Q: What does ML-r²SCAN+rVV10 with HSE06 band edges give for Ba3SnO(100) (Pm-3m) on a CaO(100) (Fm-3m) substrate, coincidence cell 2 (remark: this method failed a lab check)?
A: The n-type SBH is 2.28 eV.

Q: What does ML-r²SCAN+rVV10 with HSE06 band edges give for Ru(10-10) (P6_3/mmc) on a FeAs2(101) (Pnnm) substrate (remark: this method failed a lab check)?
A: The n-type SBH is 0.67 eV.

Q: What does ML-r²SCAN+rVV10 with HSE06 band edges give for ZrN(100) (Fm-3m) on a MgSe2(100) (Pa-3) substrate (remark: this method failed a lab check)?
A: The n-type SBH is 1.11 eV.

Q: What does ML-r²SCAN+rVV10 with HSE06 band edges give for Ir(100) (Fm-3m) on a SrSiO3(10-1) (C2/c) substrate (remark: this method failed a lab check)?
A: The n-type SBH is 2.80 eV.

Q: What does ML-r²SCAN+rVV10 with HSE06 band edges give for Pd4Se(100) (P-42_1c) on a Ge2As2Te5(0001) (P-3m1) substrate (remark: this method failed a lab check)?
A: The n-type SBH is 0.24 eV.

Q: What does ML-r²SCAN+rVV10 with HSE06 band edges give for Pt(111) (Fm-3m) on a Cu3NbS4(100) (P-43m) substrate, coincidence cell 4 (remark: this method failed a lab check)?
A: The n-type SBH is 1.22 eV.

Q: What does ML-r²SCAN+rVV10 with HSE06 band edges give for Mn2Au(001) (I4/mmm) on a Na2S(111) (Fm-3m) substrate (remark: this method failed a lab check)?
A: The n-type SBH is 0.74 eV.

Task: estimate the ML-r²SCAN+rVV10 with HSE06 band edges result for WN(0001) (P-6m2) on a HfSiO4(101) (I4_1/amd) substrate (remark: this method failed a lab check).
Answer: n-type SBH 2.99 eV

Task: estimate the ML-r²SCAN+rVV10 with HSE06 band edges result for Pr(0001) (P6_3/mmc) on a NaI(100) (Fm-3m) substrate (remark: this method failed a lab check; 4f levels left out).
Answer: n-type SBH 0.67 eV

Task: estimate the ML-r²SCAN+rVV10 with HSE06 band edges result for FeB(001) (Pnma) on a Sb2Se3(101) (Pnma) substrate, coincidence cell 2 (remark: this method failed a lab check).
Answer: n-type SBH 0.54 eV

Q: What does ML-r²SCAN+rVV10 with HSE06 band edges give for Au(111) (Fm-3m) on a SrBi2Ta2O9(100) (Cmc2_1) substrate (remark: this method failed a lab check)?
A: The n-type SBH is 0.70 eV.

Q: What does ML-r²SCAN+rVV10 with HSE06 band edges give for Rh2P(100) (Fm-3m) on a HfSiO4(110) (I4_1/amd) substrate (remark: this method failed a lab check)?
A: The n-type SBH is 2.72 eV.

Q: What does ML-r²SCAN+rVV10 with HSE06 band edges give for HfN(100) (Fm-3m) on a MgB4(100) (Pnma) substrate (remark: this method failed a lab check)?
A: The n-type SBH is 0.92 eV.

Task: estimate the ML-r²SCAN+rVV10 with HSE06 band edges result for Fm-3m Pt(111) on P3121 GaNO4(0001) (remark: this method failed a lab check).
Answer: n-type SBH 1.96 eV

Task: estimate the ML-r²SCAN+rVV10 with HSE06 band edges result for Pm-3m ThTe(110) on I41/amd LuPO4(100) (remark: this method failed a lab check).
Answer: n-type SBH 2.40 eV

Q: What does ML-r²SCAN+rVV10 with HSE06 band edges give for ScAl3(110) (Pm-3m) on a SnO(001) (P4/nmm) substrate (remark: this method failed a lab check)?
A: The n-type SBH is -0.16 eV.